Estimated by a model fitted to DFT

Crystal	Space group	Case	Functional	Result
germanium-I	-	Na in an interstitial position neighboring a substitutional C atom (Na_i–C_Ge)	ML-hybrid DFT (HSE06)	binding energy (positive if they attract) (between neutral defects) -0.13 eV
cubic indium monophosphide	F-43m	Zn at the In position neighboring Na at the In position (Zn_In–Na_In)	estimated hybrid DFT (HSE06)	binding energy (positive if they attract) (Na_In(-1) + Zn_In(-1) → Na_In–Zn_In(-2)) -0.05 eV
HfZrO4	Pc	C on O's site next to interstitial F, an ordered alloy	surrogate hybrid DFT (HSE06)	binding energy (positive if they attract) (C_O(+5) + F_i(-1) → C_O–F_i(+4)) 2.12 eV
HfO2	Pca21	Br on O's site next to a vacancy of Hf	ML-predicted hybrid DFT (HSE06)	binding energy (positive if they attract) (Br_O(+1) + v_Hf(0) → Br_O–v_Hf(+1)) 3.01 eV
α-aluminum(III) oxide	-	F at the O position neighboring Cd at the Al position (F_O–Cd_Al)	estimated hybrid DFT (HSE06)	binding energy (positive if they attract) (between neutral defects) 7.88 eV
beta-Ga2O3	C2/m	S on O's site next to Te on O's site	ML-hybrid DFT (HSE06)	binding energy (positive if they attract) (between neutral defects) 0.2 eV
calcium difluoride (CaF2)	Fm-3m	Ge at the Ca position neighboring Be at the Ca position (Ge_Ca–Be_Ca)	estimated hybrid DFT (HSE06)	binding energy (positive if they attract) (Be_Ca(-1) + Ge_Ca(-2) → Be_Ca–Ge_Ca(-3)) 0.9 eV
sinoite (disilicon dinitride oxide)	-	Cl in an interstitial position neighboring As at the Si position (Cl_i–As_Si)	ML-estimated hybrid DFT (HSE06)	binding energy (positive if they attract) (Fermi level at mid-gap) 1.65 eV
h-boron nitride	-	vanadium in an interstitial position neighboring C at the B position	estimated hybrid DFT (HSE06)	binding energy (positive if they attract) (C_B(+1) + vanadium_i(+1) → C_B–vanadium_i(+2)) -0.39 eV
beta-carborundum	-	Co in an interstitial position neighboring Pd at the C position (Co_i–Pd_C)	ML-predicted hybrid DFT (HSE06)	binding energy (positive if they attract) (Pd_C(-2) + Co_i(+1) → Pd_C–Co_i(-1)) 1.67 eV
rutile (titanium(IV) oxide)	-	S at the O position neighboring Be at the Ti position (S_O–Be_Ti)	ML-predicted hybrid DFT (HSE06)	binding energy (positive if they attract) (Be_Ti(-2) + S_O(+4) → Be_Ti–S_O(+2)) 1.95 eV
zincite (zinc monoxide)	-	C in an interstitial position neighboring Ag at the Zn position (C_i–Ag_Zn)	estimated hybrid DFT (HSE06)	binding energy (positive if they attract) (Ag_Zn(0) + C_i(+1) → Ag_Zn–C_i(+1)) 1.7 eV
zinc-blende gallium monoarsenide	-	Fe at the Ga position neighboring B at the Ga position (Fe_Ga–B_Ga)	ML-predicted hybrid DFT (HSE06)	binding energy (positive if they attract) (between neutral defects) 0.02 eV
zinc-blende SiGe	F-43m	Ga at the Si position neighboring Bi at the Ge position (Ga_Si–Bi_Ge), ordered arrangement of the alloy atoms	ML-hybrid DFT (HSE06)	binding energy (positive if they attract) (Bi_Ge(+1) + Ga_Si(-1) → Bi_Ge–Ga_Si(0)) 0.47 eV
hexagonal lanthanum sesquioxide	-	Zr at the La position neighboring Ni at the La position (Zr_La–Ni_La)	estimated hybrid DFT (HSE06)	binding energy (positive if they attract) (between neutral defects) 3.95 eV
zircon-type hafnium(IV) silicate	-	S at the O position neighboring F at the O position (S_O–F_O)	ML-hybrid DFT (HSE06)	binding energy (positive if they attract) (between neutral defects) 0.47 eV